ML-r2SCAN predicts that TaBe2As2Pd (P63/mmc) has a states at the Fermi level of 0.361 per eV per atom.
ML-r2SCAN predicts that BaRhAg4Zn2 (R-3m, No. 166) has a states at the Fermi level of 0.449 per eV per atom.
ML-r2SCAN predicts that Y4Pt2Zn3 (P2/m, No. 10) has a states at the Fermi level of 0.630 per eV per atom.
ML-r2SCAN gives YCoSi3 (Cmmm, No. 65) a states at the Fermi level of 0.451 per eV per atom.
ML-r2SCAN gives OMgIrPd (P4mm, No. 99) a states at the Fermi level of 0.444 per eV per atom.
ML-r2SCAN predicts that Mn5Nb9Cr3Au3 (Immm, No. 71) has a states at the Fermi level of 0.671 per eV per atom.
ML-r2SCAN+rVV10 predicts that BaZr2Bi2 (I4/mmm, No. 139) has a states at the Fermi level of 0.658 per eV per atom.
ML-r2SCAN gives Ca2Co3As4 (Fmmm, No. 69) a states at the Fermi level of 0.403 per eV per atom.
ML-r2SCAN predicts that Ba2NiTaO6 (Fm-3m, No. 225) has a states at the Fermi level of 0.189 per eV per atom.
ML-r2SCAN+U predicts that InRh3O6 (Cmmm, No. 65) has a states at the Fermi level of 0.436 per eV per atom.
ML-r2SCAN gives La2AgIn8 (P4/mmm, No. 123) a states at the Fermi level of 0.437 per eV per atom.
ML-r2SCAN predicts that Sc2HgB3 (P-3m1, No. 164) has a states at the Fermi level of 0.371 per eV per atom.
ML-r2SCAN gives Ta3Co5 (Amm2, No. 38) a states at the Fermi level of 0.544 per eV per atom.
ML-r2SCAN predicts that Zr3CoZn3Si2 (P-62m, No. 189) has a states at the Fermi level of 0.375 per eV per atom.
ML-r2SCAN predicts that Zr3NSc (Cmcm) has a states at the Fermi level of 0.73 per eV per atom.
ML-r2SCAN gives Ti2RhAs2 (P63/mmc, No. 194) a states at the Fermi level of 0.555 per eV per atom.
ML-r2SCAN gives Sn2AgOs (P21/m, No. 11) a states at the Fermi level of 0.409 per eV per atom.
ML-r2SCAN gives Ca4FeGa (C2/c, No. 15) a states at the Fermi level of 0.532 per eV per atom.
ML-r2SCAN gives CrFeIr4 (P2/m) a states at the Fermi level of 0.79 per eV per atom.
ML-r2SCAN gives CuCrAl (Amm2, No. 38) a states at the Fermi level of 0.285 per eV per atom.
ML-r2SCAN predicts that YCr3P (I4mm, No. 107) has a states at the Fermi level of 0.474 per eV per atom.
ML-r2SCAN predicts that Y4RhGa3 (R-3m, No. 166) has a states at the Fermi level of 0.454 per eV per atom.
ML-r2SCAN predicts that Pt2Rh5Sn (Pbam, No. 55) has a states at the Fermi level of 1.20 per eV per atom.
ML-r2SCAN predicts that Y2PdSb2 (Imm2, No. 44) has a states at the Fermi level of 0.165 per eV per atom.
ML-r2SCAN+rVV10 gives La6Sb3TeS2 (Fmm2, No. 42) a states at the Fermi level of 0.430 per eV per atom.
ML-r2SCAN predicts that Sr10In2Cu5Pd5N3 (Fdd2, No. 43) has a states at the Fermi level of 0.364 per eV per atom.
ML-r2SCAN gives CaFe2 (Fd-3m, No. 227) a states at the Fermi level of 0.92 per eV per atom.
ML-r2SCAN predicts that Co5Ga2Ge (I4/mmm, No. 139) has a states at the Fermi level of 0.344 per eV per atom.
ML-r2SCAN predicts that ZnCuSi (Pnma, No. 62) has a states at the Fermi level of 0.254 per eV per atom.
ML-r2SCAN gives Ir4PdGa5 (P4/mmm) a states at the Fermi level of 0.221 per eV per atom.
ML-r2SCAN gives ScRuPdPt (Pmmm, No. 47) a states at the Fermi level of 0.83 per eV per atom.
ML-r2SCAN predicts that Mg2ZnIr12SeS2 (C2, No. 5) has a states at the Fermi level of 0.542 per eV per atom.